Output of a DFT surrogate for real and hypothetical materials

ML-r2SCAN gives amorphous Fe61C27Y12 (remark: a learned potential made the glass; the modulus is about 15% above a fully relaxed glass's) a Young's modulus of 138 GPa. ML-r²SCAN+rVV10 gives a-Ta5Se61S34 (remark: a learned potential made the glass) a Young's modulus of 11.8 GPa. ML-r²SCAN+rVV10 predicts that amorphous 57ZnO–24SnO2–19WO3 (mol%) (remark: a learned potential made the glass) has a Young's modulus of 88 GPa. ML-r²SCAN+rVV10 gives amorphous 46.8HfO2–36.3MgO–17P2O5 (mol%) (remark: a learned potential made the glass) a Young's modulus of 104 GPa. ML-r²SCAN+rVV10 predicts that a-Co57H28C12N3 (density 1.770 g/cm³) (remark: a learned potential made the glass) has a Young's modulus of 123 GPa. ML-r2SCAN gives Ni60Ti40 metallic glass (remark: a learned potential made the glass; the modulus is about 15% above a fully relaxed glass's) a Young's modulus of 118 GPa. ML-r²SCAN+rVV10 predicts that amorphous 78TiO2–22Al2O3 (mol%) (remark: a learned potential made the glass) has a Young's modulus of 138 GPa. ML-r2SCAN gives Ni64Ge19Y17 metallic glass (remark: a learned potential made the glass; the modulus is about 15% above a fully relaxed glass's) a Young's modulus of 94 GPa.